Output of a DFT surrogate for possibly hypothetical materials

ML-r²SCAN run on tetragonal LiAl3As2Se2 [P-4m2, tetragonal] finished: average acoustic velocity = 3.21 km/s